At the ML-r2SCAN+rVV10 level, amorphous Si53Mg25Ti17Hf5 oxide (remark: a learned potential made the glass) shows a material density of 3.1 g/cm^3.